According to ML-r2SCAN, ZrTiSi3O in Iba2 has a ρ_calc of 4.60 g cm⁻³.
At the ML-r2SCAN level, Ca6Zn2Ga in Immm shows a C44 of 19.4 GPa.
At the ML-r2SCAN level, Co21AuAl17Te2 in I4mm shows a vm of 3.85 km/s.
According to ML-r2SCAN+rVV10, hexagonal MoSe2(0001) deposited on hexagonal MoTe2(0001) has a shortest distance across the interface of 3.71 Å.
At the ML-r2SCAN level, HfTcAs in P-62m shows a phonon band centre of 168 cm^-1.
According to ML-r2SCAN+rVV10, hexagonal Hf5Ge3(10-10) deposited on trigonal SrMg2As2(0001) has an interface dipole of 1.16 eV.
According to ML-r2SCAN, LaScAu in P4/nmm has an interband part of Im ε(ω) at a photon energy of 1.25 eV of 22.6.
According to ML-r2SCAN, La3Sc5O12 in I-43m (at 300 K) has a wavenumber below which vibrational modes carry 50% of the heat current of 46.0 cm^-1.
According to ML-r2SCAN with HSE06 band edges, an Al interstitial in aluminum arsenate in I4_1/amd (in the growth that favours it most) (remark: further charges may be stable) has a formation energy at the VBM for charge state -1 of 10.43 eV.
At the ML-r2SCAN + spin-orbit coupling level, AlAsS4 in C2/c shows a VB spin splitting of 0.00 meV.
According to ML-r2SCAN, Au5Sb in C2/m has an interband part of Im ε(ω) at a photon energy of 0.5 eV of 80.
At the ML-r2SCAN level, Sr2Ge3O8 in I4/mcm shows a gravimetric heat capacity at constant volume (298 K) of 0.465 J/g·K.
At the ML-r2SCAN+rVV10 level, CaAl5Bi2P4 in P2/m shows a maximum plasma energy ħω_p of 3.70 eV.
At the ML-r2SCAN level, CaGeAl5 in P4/mmm shows a B/G of 2.01.
According to ML-r2SCAN+rVV10, SbO(LaO3) in Aem2 has a C11 of 230 GPa.
According to ML-r2SCAN with HSE06 band edges, P on Si's site in BaSr2MgSi2O8 in P-3m1 (in the growth that favours it most) (remark: further charges may be stable) has a formation energy at the VBM for charge state -1 of 7.32 eV.